Zr12Pd6Ba in R-3m, rhombohedral; ML-r2SCAN meta-GGA; reflectance (450 nm): 52 %
La2BZn4Al3 in P-4m2; ML-r2SCAN meta-GGA; interband ε2 (3 eV): 15
junction between InP0.625As0.375 and Ga0.1875In0.8125As grown on InP(001); ML-HSE06+SOC; predicted second layer's gap: 0.42 eV
Au4Zn7SrCs6 in P3m1, trigonal; ML-r2SCAN meta-GGA; mean interband ε2 from 800 to 2500 nm: 24
Sn3Au4GaLa2 in P-4m2, tetragonal; ML-r2SCAN meta-GGA; reflectance (650 nm): 55 %
BaScS2F in P4/mmm; ML-r2SCAN meta-GGA; Poisson ratio: 0.23
ZrRhAgSe4 in Imma, orthorhombic; ML-r2SCAN meta-GGA; predicted least direct gap slope with log volume: 1.0 eV
Au4Pt3Zn2Hf9 in Immm, orthorhombic; ML-r2SCAN meta-GGA (remark: probably metallic, and in good metals electrons carry most of the heat); minimum lattice thermal conductivity: 0.57 W/(m K)
amorphous 81Al2O3–19Ga2O3 (mol%); ML-r2SCAN+rVV10 (remark: a learned potential made the glass); mean coordination of the cations: 4.6
Mn2VTa in P6_3cm, hexagonal; ML-r2SCAN meta-GGA; resistivity times mean free path along worst axis: 23 ×10⁻¹⁶ Ω m²
Al2Co2La in I4/mmm, tetragonal; ML-r2SCAN meta-GGA; resistivity times mean free path: 22 ×10⁻¹⁶ Ω m²
Nb2K2Si6S6O25 in C2/m, monoclinic; ML-r2SCANh; volume: 16 Å³/atom
Rh6Sc4Y3B8 in P6/mmm, hexagonal; ML-r2SCAN meta-GGA; absorption of a small sphere in water (700 to 1350 nm): 5.7 μm²/μm³
Nb2YC3 in Immm, orthorhombic; ML-r2SCAN meta-GGA; width of hyperbolic range: 0.00 eV
AlNb2ZnY in I-4m2, tetragonal; ML-r2SCAN meta-GGA; daylight through a 10 nm film: 20 %
Mg2BiAsO6 in R3, rhombohedral; ML-r2SCAN meta-GGA; largest harvesting figure: 3.5 GPa